ML-DFT (r2SCAN) gives ZrFeO (space group #42) a bulk modulus of 171 GPa.
ML-DFT (r2SCAN) gives Zr6Zn3Cu8Ge3Ru4 (space group R-3m) a bulk modulus of 160 GPa.
ML-r2SCAN+rVV10 gives C9H14F5PSe (space group #2) a bulk modulus of 10.9 GPa.
ML-DFT (r2SCAN) gives Zn4Ga6Ag4SnGe (space group #8) a bulk modulus of 73 GPa.
ML-DFT (r2SCAN) predicts that Mg3Au5 (space group Cmmm) has a bulk modulus of 106 GPa.
ML-DFT (r2SCAN) gives Na3Sr3Pt10 (space group #12) a bulk modulus of 108 GPa.
ML-r2SCAN+rVV10 predicts that K3SrHf2W2O12 (space group P-4m2) has a bulk modulus of 197 GPa.
ML-DFT (r2SCAN) gives SrHf2ZrN4 (space group #166) a bulk modulus of 207 GPa.
ML-r2SCAN+rVV10 predicts that Ca2HBr2F (space group #127) has a bulk modulus of 38.0 GPa.
ML-DFT (r2SCAN) gives Sc2Zr3Ir3Cu2Sn2Bi3 (space group #44) a bulk modulus of 125 GPa.
ML-DFT (r2SCAN) predicts that Sr2NbPtTe4 (space group #38) has a bulk modulus of 46.6 GPa.
ML-r2SCAN+rVV10 predicts that N22H42Ge2 (space group #2) has a bulk modulus of 18.4 GPa.
ML-r2SCAN+U gives Y2Mn3GeO9 (space group #26) a bulk modulus of 160 GPa.
ML-r2SCAN+rVV10 gives La4Mg5B11O27F (space group #1) a bulk modulus of 146 GPa.
ML-DFT (r2SCAN) predicts that LaZrPt2Cu2In2 (space group #115) has a bulk modulus of 120 GPa.
ML-r2SCAN+rVV10 gives Bi6GeSe10 (space group R-3m) a bulk modulus of 36.3 GPa.
ML-r2SCAN+rVV10 gives Cu2Zn3S4 (space group #92) a bulk modulus of 86 GPa.
ML-DFT (r2SCAN) predicts that BeZrS3 (space group #62) has a bulk modulus of 56 GPa.
ML-DFT (r2SCAN) gives LaPtSbO6 (space group P312) a bulk modulus of 148 GPa.
ML-r2SCAN+rVV10 predicts that LaPd3Se4 (space group #223) has a bulk modulus of 100 GPa.
ML-DFT (r2SCAN) predicts that Cu2(SO4)3 (space group R-3) has a bulk modulus of 54 GPa.
ML-DFT (r2SCAN) predicts that CaMn4W9C5 (space group #164) has a bulk modulus of 206 GPa.
ML-DFT (r2SCAN) gives NbPtAl2 (space group P4/mmm) a bulk modulus of 180 GPa.
ML-DFT (r2SCAN) predicts that NdInVN3 (space group #129) has a bulk modulus of 140 GPa.